Machine-learning estimates, not calculations

surrogate r²SCAN+rVV10 predicts that a Pd (001)/Sr-terminated SrVO<sub>3</sub> (001) stack (remark: this method has passed no lab check, and failed one on pairs that react) has a work of separation of 1.46 J m⁻².

surrogate r²SCAN+rVV10 predicts that the cubic Ir (100)/trigonal Ge<sub>2</sub>Sb<sub>2</sub>Te<sub>5</sub> (0001) interface (remark: this method failed a lab check: work of separation) has a work of separation of 2.14 J m⁻².

surrogate r²SCAN+rVV10 predicts that the MgCu2-type NdPt<sub>2</sub> (111)/cubic BaO (100) interface (remark: this method failed a lab check: work of separation) has a work of separation of 1.31 J m⁻².

surrogate r²SCAN+rVV10 predicts that the tetragonal TaRu (101)/hexagonal NbN (10-12) interface has a work of separation of 4.28 J m⁻².